Estimated by a model fitted to DFT

ML-estimated r2SCAN+rVV10 predicts that AlGaN2(100) (Pmc2_1) [wurtzite (11-20)] grown on Ge2ON2(110) (Cmc2_1) has a work of separation per unit area of 3.3 J m⁻². ML-estimated r2SCAN+rVV10 predicts that RbTbSe2(10-11) (R-3m) grown on BeS(110) (F-43m) has a work of separation per unit area of 0.3 J m⁻². ML-estimated r2SCAN+rVV10 predicts that MgAu(110) (Pm-3m) grown on LaTe(100) (Fm-3m) has a work of separation per unit area of 1.3 J m⁻². ML-estimated r2SCAN+rVV10 gives Nb2AlC(0001) (P6_3/mmc) grown on PbI2(0001) (P6_3mc) (remark: this method failed a lab check: work of separation) a work of separation per unit area of 1.1 J m⁻². ML-estimated r2SCAN+rVV10 predicts that Ti3Se4(10-10) (P6_3/m) grown on W5Si3(101) (I4/mcm) has a work of separation per unit area of 2.5 J m⁻².